crystal  symmetry  case  theory  remark  result
NiCo2MnNb2O9  P-3  (11-22) surface  an ML model of the study of adsorption in HSE06+D4 (starting from r2SCAN's structures)  -  adsorption energy of CO by HSE06+D4 -0.84 eV
Cs2U3O8(TeO3)2  P-1  -  ML-r2SCAN  -  hole mass 6.0 m_e
Ca3GeO4I2  P-1  -  ML-r2SCAN+rVV10  -  bulk modulus 36.1 GPa
V7Zn2Co9Ir9  R3m  -  ML-r2SCAN  -  plasma frequency 2.11 eV
MnSbS2I  C2/m  -  ML-r2SCAN+rVV10  -  mean electron mass 0.51 m_e
In0.5Al0.1875Ga0.3125As/In0.6875Ga0.3125As0.5P0.5 on InP(001)  -  -  ML-HSE06 + SOC  this method failed a lab check  hole barrier from the first layer into the second 0.08 eV
Mn11Ni22O32  P-42m  -  ML-r2SCAN  -  electronic permittivity 6.17
SrTe2  C2/c  missing Sr atom  ML-r2SCAN+rVV10 with HSE06 band edges  further charges may be stable  transition level above valence band (+1/0) 0.13 eV
Pnnm PtGe2(010) on I4/mmm Ca2ZnN2(001)  -  -  ML-r2SCAN+rVV10 with HSE06 band edges  this method failed a lab check  electron barrier 0.60 eV
CsTiO(NO3)3  P1  -  ML-r2SCAN+rVV10  -  estimated band gap 2.86 eV
Sr8P5F  P1  -  ML-r2SCAN+rVV10  -  energy of formation -1.61 eV/atom
TePt4C2  C2/m  -  ML-r2SCAN+rVV10  -  energy of formation 0.07 eV/atom
C10H10F2S2  Cc  -  ML-r2SCAN+rVV10  -  shear modulus 4.83 GPa
Sr6Ga28PdRh7Au36  Cmmm  -  ML-r2SCAN  -  plasma frequency 3.55 eV
Hf-Al-O-N glass (cation ratio Hf:Al = 81:19, N/(N+O) = 0.28)  -  -  ML-r2SCAN+rVV10  a learned potential made the glass  density 8.93 g/cm³
SrEr2Pd  I4/mmm  -  ML-r2SCAN  4f levels left out  estimated band gap 0.00 eV
carbon in aluminum at 900 K  -  -  ML-r2SCAN  -  free energy of segregation to grain boundaries -0.45 eV
SiLaBHfOx glass (Si:La:B:Hf = 47:24:21:8)  -  -  ML-r2SCAN with HSE06's shift  a learned potential made the glass; this method failed a lab check  estimated Tauc gap 6.44 eV
BaZnCuO2F  C2/m  -  ML-r2SCAN  -  energy of formation -2.11 eV/atom
AlAs/InAlP (56.25% In) heterojunction, coherently strained to (110)-oriented In0.875Ga0.125P  -  -  ML-HSE06 + SOC  this method failed a lab check  electron barrier from the first layer into the second -0.05 eV
HoCrAs2BrO7  Cm  -  ML-r2SCAN+rVV10  4f levels left out  estimated band gap 1.44 eV
film of TaPd2 on InAlP2(001)  -  -  ML-r2SCAN with HSE06 band edges  this method failed a lab check  electron barrier 1.09 eV
CaCdSi2O6  C2/c  neutral missing O atom, O-rich  ML-r2SCAN  -  defect formation energy 5.27 eV
Ti3MoRu(110) slab  Cmcm  -  ML-PBEsol  -  work function 3.75 eV